Estimates, from a fitted model

Columns: ML-estimated fundamental gap [eV]; ML-estimated heat conductivity [W/(m K)]; ML-estimated formation enthalpy [eV/atom]
K2Mo3O16Se3: 3.10, 1.62, -1.6
TlSb4.75As0.25S8: 1.59, 0.76, -0.31
AlCs5O4: 3.22, 0.76, -1.9
Y0.72Ga0.28N: 2.51, 4.11, -1.5
Ga4SnTe3: 0.80, 2.73, -0.37
TaHfN3: 1.70, 6.9, -1.5
Bi2Br9K3: 2.63, 0.331, -1.3
CuPS: 1.25, 4.35, -0.29
ErO3RbZn (space group Cmcm): 4.44, 2.28, -2.7
SrMgPF: 2.26, 3.53, -2.3
Sr3In2As4O16 (space group P21/c): 3.71, 2.11, -2.2
RbSe3YZn: 2.52, 1.22, -1.6
Sr2ZnO1.9S0.1Cl2: 3.58, 1.89, -2.7
O6RbS2Sc: 5.47, 1.96, -2.2
AsBrLi6S5: 2.79, 1.53, -1.2